ML-r2SCAN+SOC predicts that La3LiSiSe7 (P63, #173) has a valence spin splitting of 12.83 meV.

ML-r2SCAN+SOC gives O2H8I3NGe (Pna21) a valence spin splitting of 3.53 meV.

ML-r2SCAN+SOC predicts that Ag2Tl5F12 (C2/m, #12) has a valence spin splitting of 0.00 meV.

ML-r2SCAN+SOC predicts that Zn2OF2 (P1, #1) has a valence spin splitting of 0.14 meV.